{"compound": "monoclinic Cu4MnSn2S7", "space_group": "C2", "system": "at a temperature of 300 K", "method": "ML-r2SCAN", "four phonon percent of heat carrying phonons scattering": 16.1}
{"compound": "orthorhombic NdNbZn2W3O12", "space_group": "Cmc21", "method": "ML-r2SCAN", "remark": "4f levels left out", "r2SCAN gap without the coupling [eV]": 1.09}
{"compound": "NdB6(111)/PbS(100)", "method": "ML-r²SCAN+rVV10", "shortest distance across [Å]": 2.38}
{"compound": "hexagonal GaCrC2", "space_group": "P63/mmc", "method": "ML-r²SCAN+rVV10", "magnetisation [T]": 0.004}
{"compound": "non-crystalline Y35.2Al11.1O22N31.7", "method": "ML-r²SCAN with HSE06's shift", "remark": "a learned potential made the glass; this method failed a lab check", "refractive index at 633 nm": 2.320}
{"compound": "rhombohedral LiBiTiReO6", "space_group": "R3", "method": "ML-HSE06", "lead of parallel spins over the best other order [meV per magnetic atom]": -58}
{"compound": "orthorhombic AgCuWS4", "space_group": "I222", "method": "ML-r²SCAN+rVV10 shifted to the HSE06 gap", "refractive index at long wavelengths": 2.56}
{"compound": "tetragonal Y2Cu3GaTa4", "space_group": "P-4m2", "method": "ML-r2SCAN", "rms Fermi velocity [×10⁵ m/s]": 3.60}
{"compound": "monoclinic Mn2NbO3(AsO4)", "space_group": "Cm", "method": "ML-r²SCAN+U", "vibrational free energy (50 K) [meV/atom]": 68.3}
{"compound": "tetragonal Cs2PdH2", "space_group": "I4/mmm", "method": "ML-r²SCAN+rVV10", "net moment [μB/atom]": 0.000}
{"compound": "tetragonal CrMnCo4As2", "space_group": "P4/mmm", "method": "ML-r2SCAN", "Young's modulus [GPa]": 224}
{"compound": "tetragonal La8Ge2Ir3Pt", "space_group": "I-42d", "method": "ML-r2SCAN", "interband ε2 (5 eV)": 8.7}